* amorphous Ge16In9Se75: ML-r²SCAN+rVV10 (remark: a learned potential made the glass) density ρ 4.48 g cm⁻³
* melt-quenched amorphous La2O3/B2O3-doped SiO2 (14.3 mol% La2O3 and 9.9 mol% B2O3): ML-r²SCAN+rVV10 (remark: a learned potential made the glass) density ρ 3.35 g cm⁻³
* melt-quenched amorphous In0.45Zn0.36Ga0.19O1.32: ML-r²SCAN+rVV10 (remark: a learned potential made the glass) density ρ 6.19 g cm⁻³
* melt-quenched amorphous MgO/SrO-doped SiO2 (11 mol% MgO and 4 mol% SrO): ML-r²SCAN+rVV10 (remark: a learned potential made the glass) density ρ 2.41 g cm⁻³
* amorphous Si62Al21Zn17 oxide: ML-r²SCAN+rVV10 (remark: a learned potential made the glass) density ρ 2.73 g cm⁻³
* melt-quenched amorphous S45Ge35As20: ML-r²SCAN+rVV10 (remark: a learned potential made the glass) density ρ 3.64 g cm⁻³
* amorphous Si81Al12H7 oxynitride with 45% N: ML-r²SCAN+rVV10 (remark: a learned potential made the glass) density ρ 2.74 g cm⁻³
* melt-quenched amorphous Sb43Si34As23: ML-r²SCAN+rVV10 (remark: a learned potential made the glass) density ρ 4.85 g cm⁻³